Estimates for ideal, clean interfaces

orthorhombic ZrTe5(010)/AlB2-type ThNi2(10-11) by estimated r²SCAN+rVV10 => ideal work of separation (W_sep) 1.6 J m⁻²
Fm-3m ThP(100) on P4/nmm CuMnAs(001) by estimated r²SCAN+rVV10 => ideal work of separation (W_sep) 2.2 J m⁻²